Estimated by a model fitted to DFT

{"compound": "Ag₂GeS₃(100) (Cmc2₁)/MgI₂(0001) (P-3m1)", "method": "surrogate r2SCAN+rVV10", "work of separation W_sep [J m⁻²]": 0.2}
{"compound": "P-3m1 TiS2(0001) on Fm-3m SrCl2(111)", "method": "surrogate r2SCAN+rVV10", "work of separation W_sep [J m⁻²]": 0.2}
{"compound": "TaB₂(10-11) (P6/mmm)/ScCl₃(0001) (R-3)", "method": "surrogate r2SCAN+rVV10", "remark": "this method failed a lab check: work of separation", "work of separation W_sep [J m⁻²]": 0.3}
{"compound": "Pb(001)/NiSi₂(110) (fluorite structure) stack", "method": "surrogate r2SCAN+rVV10", "remark": "this method has passed no lab check, and failed one on pairs that react", "work of separation W_sep [J m⁻²]": 1.1}